Machine-learning estimates, not calculations

We ran surrogate HSE06 on Ba in place of one Al atom paired with Si replacing an Al atom in sapphire (Al2O3) (remark: shallow levels aren't counted) and found that its ε(-2/-4) − E_V is 7.99 eV.